Estimated by a model fitted to DFT

Formula & Method & Remark & W$_{sep}$ [J/m²] \\
\hline
Cu (111) on top of Si$_3$N$_4$ (0001) (β-silicon nitride type) & surrogate r²SCAN+rVV10 & this method failed its lab check & 1.5 \\
Ag (111) on top of Ta-terminated ε-Fe2N-structured Ta$_2$N (0001) & surrogate r²SCAN+rVV10 & this method has passed no lab check, and failed one on pairs that react & 3.22 \\
Ni (001) on top of Si-terminated FeSi-structured CoSi (111) & surrogate r²SCAN+rVV10 & this method has passed no lab check, and failed one on pairs that react & 4.32 \\
film of hexagonal Co (0001) on WN (10$\bar{1}$2) & surrogate r²SCAN+rVV10 & - & 4.33 \\